{"formula": "Ba2U2O7", "sg": "Fd-3m, #227", "xc": "ML-r2SCAN+U", "heat of formation [eV atom⁻¹]": -3.48}
{"formula": "BaSrC3", "sg": "C2/m, #12", "xc": "ML-DFT (r2SCAN)", "estimated VBM–CBM gap [eV]": 0.67}
{"formula": "La2InSn8", "sg": "P4/mmm, #123", "case": "(111) facet", "xc": "ML-DFT (PBEsol)", "work function [eV]": 3.84}
{"formula": "Cu2GeTe3 (101) grown on TaC (100), coincidence cell 2", "xc": "ML-r2SCAN+rVV10", "remark": "this method failed a lab check", "interface separation energy [J/m^2]": 1.05}
{"formula": "CaAu2P2", "sg": "Fddd, #70", "xc": "ML-DFT (r2SCAN)", "estimated VBM–CBM gap [eV]": 0.00}
{"formula": "Sc3Si5/AlGaN2 (10-10) contact", "xc": "ML-DFT (r2SCAN)", "interface energy [J/m^2]": 0.17}
{"formula": "Hf6Sn2Ge3O20", "sg": "Pbcn, #60", "case": "(031) facet", "xc": "ML-r2SCAN+rVV10", "surface energy [J/m^2]": 1.26}
{"formula": "ErAu on GaN(0001)", "xc": "ML-DFT (r2SCAN)", "interface energy [J/m^2]": 0.61}
{"formula": "Pd2Si/AlGaN2 (0001) contact", "xc": "ML-DFT (r2SCAN)", "interface energy [J/m^2]": 1.75}
{"formula": "Sr2CdS3", "sg": "Pnma, #62", "xc": "ML-r2SCAN+rVV10", "remark": "without LO-TO splitting", "ω_max(Γ) [cm-1]": 305}
{"formula": "Gd2Cu2Cd", "sg": "Cmmm", "xc": "ML-DFT (r2SCAN)", "bulk modulus K [GPa]": 68}
{"formula": "amorphous Ag60Hf40 oxide", "xc": "ML-r2SCAN+rVV10", "remark": "a learned potential made the glass", "formation energy [eV atom⁻¹]": -2.22}